Surrogate-model predictions

[ML-predicted HSE06] baddeleyite-type HfO2, Lu substituting for Hf as a nearest neighbour of one O atom in an interstitial position: binding energy (positive if they attract) (between neutral defects) = 1.04 eV